Formula & Symmetry & Case & Theory & Lattice contribution to the thermal conductivity [W/m-K] \\
\hline
Sr$_{2}$GeO$_{3}$ & P1 & at 300 kelvin & ML-r²SCAN & 2.1 \\
RbLi2Bi & Pmmn, #59 & calculated at 300 K & ML-r2SCAN+rVV10 & 1.8 \\